Machine-learning estimates for possibly hypothetical materials (not simulated directly):

Formula, Method, Conduction band discontinuity ΔE_c (positive if higher in the film) [eV]
P21/m V2O5(001) on P63/mmc YSF(0001), ML-r²SCAN+rVV10 with HSE06 band edges, -2.93
F-43m BeS (111)B with a R-3 ZnTiO3 (0001) overlayer, ML-r²SCAN+rVV10 with HSE06 band edges, -1.33